Machine-learning estimates, not calculations

According to ML-r2SCAN+rVV10, cobalt aluminide (110)/lanthanum oxide (0001) (A-type sesquioxide structure) (remark: this method failed a lab check: a work of adhesion's change between two substrates) has a work of separation of 1.05 J/m^2.

According to ML-r2SCAN+rVV10, P63/mmc AlTi4N3(0001) on Pmmn Cu3Al(100) has a work of separation of 4.27 J/m^2.

According to ML-r2SCAN+rVV10, Pm-3m LuMg(111) on Fd-3m Ge(111) (remark: this method failed a lab check: work of separation) has a work of separation of 2.62 J/m^2.

According to ML-r2SCAN+rVV10, C2/m zinc pyrovanadate (021) deposited on Fd-3m lanthanum hafnate (110) has a work of separation of 0.5 J/m^2.

According to ML-r2SCAN+rVV10, Pm-3m ScPt3(110) deposited on Fm-3m lithium telluride (110) (remark: this method failed a lab check: work of separation) has a work of separation of 1.76 J/m^2.

According to ML-r2SCAN+rVV10, R-3m sodium yttrium sulfide (10-14) deposited on Fm-3m lithium bromide (100) has a work of separation of 0.74 J/m^2.

At the ML-r2SCAN+rVV10 level, I4/mcm Ir3Si(001) deposited on I41/amd titanium dioxide (112) (remark: this method failed a lab check: work of separation) shows a work of separation of 2.02 J/m^2.

At the ML-r2SCAN+rVV10 level, Pmmn Cu3Al(100) deposited on Cmcm yttrium monosilicide (111) shows a work of separation of 2.34 J/m^2.

At the ML-r2SCAN+rVV10 level, R-3 ZnPdF6(01-12) on Fm-3m K2SiF6(111) shows a work of separation of 0.21 J/m^2.

At the ML-r2SCAN+rVV10 level, magnesium(0001)/lithium tantalate (10−10) (lithium niobate structure) (remark: this method failed a lab check: a work of adhesion's change between two substrates) shows a work of separation of 1.16 J/m^2.

At the ML-r2SCAN+rVV10 level, P63/mmc dysprosium(10-10) deposited on Fd-3m zinc aluminate (100) (remark: this method failed a lab check: work of separation) shows a work of separation of 3.63 J/m^2.

According to ML-r2SCAN+rVV10, Cmc21 bismuth metasilicate (110) deposited on Fm-3m lithium bromide (100) has a work of separation of 0.3 J/m^2.

According to ML-r2SCAN+rVV10, P6/mmm titanium diboride (10-12) deposited on P63/mmc Pt2B(0001) has a work of separation of 3.84 J/m^2.

At the ML-r2SCAN+rVV10 level, Fd-3m YIr2(100) deposited on Pm-3m TaIr3(100) shows a work of separation of 5.42 J/m^2.

At the ML-r2SCAN+rVV10 level, Fm-3m Al(111) on I4/mmm Pt2Si(100) shows a work of separation of 3.03 J/m^2.

According to ML-r2SCAN+rVV10, Fm-3m silver bromide (111) deposited on Fm-3m thorium dioxide (111) has a work of separation of 0.55 J/m^2.

According to ML-r2SCAN+rVV10, Im-3m Cr(110) on R-3m CuAlO2(01-12) (remark: this method failed a lab check: work of separation) has a work of separation of 1.89 J/m^2.

According to ML-r2SCAN+rVV10, Fm-3m copper(111) deposited on R-3c nickel carbide (10-14) has a work of separation of 3.54 J/m^2.

According to ML-r2SCAN+rVV10, Fm-3m lanthanum monotelluride (100) deposited on P4/nmm lanthanum oxybromide (001) (remark: this method failed a lab check: work of separation) has a work of separation of 0.37 J/m^2.

According to ML-r2SCAN+rVV10, Cmce Ba2PdF6(100) deposited on P4/nmm lanthanum copper oxyselenide (102) has a work of separation of 0.94 J/m^2.

According to ML-r2SCAN+rVV10, P63/mcm Sc5Ge3(10-10) deposited on Cmcm zirconium digermanide (010) has a work of separation of 3.15 J/m^2.

According to ML-r2SCAN+rVV10, P63/mmc Zn(0001) on P4/nmm LaCuOSe(101) (remark: this method failed a lab check: work of separation) has a work of separation of 0.78 J/m^2.

At the ML-r2SCAN+rVV10 level, Fm-3m copper(100) deposited on I-42m copper cadmium tin sulfide (001) (remark: this method failed a lab check: work of separation) shows a work of separation of 1.62 J/m^2.

At the ML-r2SCAN+rVV10 level, Fd-3m MgCu2(100) deposited on Fm-3m scandium arsenide (100) shows a work of separation of 1.62 J/m^2.

According to ML-r2SCAN+rVV10, R-3m antimony(0001) deposited on Fm-3m lutetium monosulfide (100) has a work of separation of 0.9 J/m^2.

According to ML-r2SCAN+rVV10, Fm-3m rubidium selenide (111) deposited on P63/mmc barium nickelate (10-10) has a work of separation of 0.7 J/m^2.

At the ML-r2SCAN+rVV10 level, P3121 tellurium(10-10) deposited on I4/mmm Ba2ZrO4(110) shows a work of separation of 0.44 J/m^2.

At the ML-r2SCAN+rVV10 level, P63/mmc Ti2InN(0001) on P63/mmc NbSe2(0001) shows a work of separation of 2.96 J/m^2.

According to ML-r2SCAN+rVV10, I4/mmm In(110) on Fd-3m Pd13Te3(100) has a work of separation of 2.94 J/m^2.

At the ML-r2SCAN+rVV10 level, C2/c strontium dialuminate (100) deposited on P312 SrGeTeO6(11-20) shows a work of separation of 1.66 J/m^2.

According to ML-r2SCAN+rVV10, Fd-3m germanium(100) deposited on Fd-3m silicon(111) has a work of separation of 2.22 J/m^2.

At the ML-r2SCAN+rVV10 level, Pm-3n V3Ge(110) on I4/mmm Ca4As2O(001) (remark: this method failed a lab check: work of separation) shows a work of separation of 1.63 J/m^2.